| Formula | Space group | Functional | Hole mass [m_e] |
|---|---|---|---|
| monoclinic CeO10P2V2 | #14 | ML-r2SCAN+U | 12.0 |
| orthorhombic F6Fe7Li3MoSe24Tl3 | #65 | ML-r2SCAN+U | 2.22 |
| tetragonal Al2GeSe6Zn | #81 | ML-r2SCAN+rVV10 | 1.07 |
| monoclinic B2Ba3S6 | #15 | ML-r2SCAN | 1.65 |